Estimates, from a fitted model

For each compound: ML-estimated E_g [electronvolts]; ML-estimated thermal conductivity κ [W/m·K]; ML-estimated Debye temperature [K]
Tb₄Ti₀.₈₅Sn₀.₁₅Se₄O₄ is 0.33 1.47 279
RbSnBr2Cl0.97S0.03 is 2.32 0.437 138
Ca₀.₇Eu₀.₃S is 2.59 3.87 347
K₂MoRuO₆ is 1.12 2.98 371
BaAg1.9Cu0.1SnSe4 is 1.42 0.449 161
Ba₃La₂P₄PbO₁₇ is 5.02 1.44 360
KLa(ReO₃)₂ is 0.83 4.00 429
Ag₂Ge₂Sn₃S₈ (I4̄3d, cubic) is 1.90 0.64 205
Sn₂InS₁.₄₉Se₀.₅₁I₃ is 1.81 0.431 147
HfSc₀.₈₅Al₀.₁₅AgS₄ is 1.75 1.31 253
Sr₀.₀₂Ba₀.₉₈ZnSbF is 0.80 1.43 223
Ca₃AlSb₃ (P2₁/c, monoclinic) is 0.92 1.53 254
LiFeGe₂TeSe₃ is 0.97 1.09 203
Rb₀.₇₆Cs₁.₂₄PtBr₆ is 1.75 0.52 111
Na₂ZrTeO₆ (R3, rhombohedral) is 3.65 3.64 562
Cu₀.₆₇₅Ga₀.₄₈₃₈In₀.₁₆₁₃Ge₀.₃₄₅S₂ is 2.17 1.68 307
K₂Ta₀.₉Zr₀.₁CuSe₄ is 2.20 0.88 154
Rb₁.₉₆K₀.₀₄NaBiCl₆ (Fm3̄m, cubic) is 3.18 0.52 179
RbIn5Zn4S12 is 2.69 1.84 246
Ga₀.₂₄In₀.₇₆P is 1.65 16.0 329
Sr2GeTe4 is 0.93 0.75 160
KCd₄In₅Se₁₂ is 1.70 1.23 166
CrPb0.8Mg0.2O4 is 2.36 1.65 276
P-31m Ta2Ba0.1Pb0.9O6 is 3.42 1.94 348